Estimates, from a fitted model

# ML-estimated in-plane lattice constant [ångströms]; ML-estimated highest optical phonon frequency [cm⁻¹]; ML-estimated bulk modulus [GPa]; ML-estimated enthalpy of formation [eV/atom]
CuV0.26Mo0.74O2 (space group R-3m, no. 166): 3.94, 730, 156, -1.55
Bi2 Cu2 Ge4 Se2 Y1 (space group I4/mmm, no. 139): 4.36, 240, 60, -0.38
LuFe1.9Ni0.1Si2 (space group I4/mmm, no. 139): 3.82, 430, 144, -0.60
Tb0.48La0.52RhIn5 (space group P4/mmm, no. 123): 4.64, 200, 75, -0.51
Cd2 Cu1 Ga1 Se4 (space group I-42m, no. 121): 5.81, 240, 57, -0.62
Ba2 Fe1 O6 V1 (space group P4mm, no. 99): 5.66, 830, 101, -2.72
PrIrAsO (space group P4/nmm): 4.08, 470, 124, -1.93
Ir1 Tl1 Yb1 (space group P-62m, no. 189): 7.2, 180, 104, -0.46